Within ML-r2SCAN+rVV10, the Sb (0001)/1L-BiOI junction is found to have a unrelaxed work of separation of 0.23 J/m².
the AuAl2 (111)/1L-GaTe junction was studied in ML-r2SCAN+rVV10, where its unrelaxed work of separation equals 0.44 J/m².
Within ML-r2SCAN+rVV10, monolayer MoSSe (Se side down) on As(0001) is found to have a unrelaxed work of separation of 0.26 J/m².
Within ML-r2SCAN+rVV10, the Hf (10-10)/1L-antimonene junction is found to have a unrelaxed work of separation of 4.50 J/m².
monolayer antimonene on Mg(10-10) was studied in ML-r2SCAN+rVV10, where its unrelaxed work of separation equals 0.63 J/m².
the Pd (100)/1L-phosphorene junction was studied in ML-r2SCAN+rVV10, where its unrelaxed work of separation equals 3.11 J/m².
the PdBi2/1L-GeSe junction was studied in ML-r2SCAN+rVV10, where its unrelaxed work of separation equals 0.45 J/m².
Within ML-r2SCAN+rVV10, the Cu (100)/1L-SnO junction is found to have a unrelaxed work of separation of 1.24 J/m².